These calculated values have been blurred a little, so none is exact.

Estimated migration energy in the (0 0 1) plane for interstitial argon diffusion in SiC (P63mc, 4H, net charge 0) (remark: At the highest saddle the closed shell isn't the lowest electronic state) (approximate HSE): about 2.37 eV.
The metastable (0/1−) CTL above the VBM for a defect pair of substitutional yttrium on the zirconium site and hydrogen in an interstitial position in ordered Hf0.5Zr0.5O2 (Pc, ordered alloy structure), according to approximate HSE, is 5.52 eV.
The band offset VBM(CdSe) − VBM(SrMoO4) that approximate r2SCAN+rVV10 with HSE06 band edges assigns to the hexagonal CdSe(11-20)/SrMoO4(112) heterojunction is 2.0 eV.
Evaluating the complex binding energy for Al_Si (q = +1) + Y_Zr (q = 0) → (Al_Si-Y_Zr) (q = +1) (positive if bound) for Al on Si's site next to Y on Zr's site in ZrSiO4 (I41/amd) (remark: the host may rearrange around Al_Si–Y_Zr(+1)) with approximate PBE0 gives about 0.08 eV.
Approximate HSE predicts the E(Ge site, 2nd atomic layer of Ge) − E(main interface site) for Cu_i at the Ge/Si(001) heterointerface (1.69·10¹⁴ at./cm²) (remark: another sort of site lies lower) to be about -0.1 eV.
Going by approximate r2SCAN+rVV10 with HSE06 band edges, the band offset VBM(HgI2) − VBM(InSe) for the InSe/HgI2 vdW heterojunction (remark: this method failed a lab check: barrier for holes) should be 0.4 eV.
Approximate r²SCAN migration energy barrier along the [1 -1 0] direction for interstitial ruthenium diffusion in SnO2 (tin oxide) (P42/mnm, rutile, triply positive, unpaired electrons: 1) (remark: r2SCAN's barrier changed by -0.32 eV from the smaller supercell to the larger, so it may not be converged in the cell's size; If the spin changes on the way, to 3 unpaired electrons, the barrier in r2SCAN could be as low as 1.95 eV; If the spin changes on the way, to 3 unpaired electrons, the barrier in HSE06 could be as low as 2.03 eV): about 2.2 eV.
Note on the CaCrO4(101)/NaBr(100) heterojunction: band offset VBM(CaCrO4) − VBM(NaBr) with approximate r2SCAN+rVV10 with HSE06 band edges is about -0.61 eV.
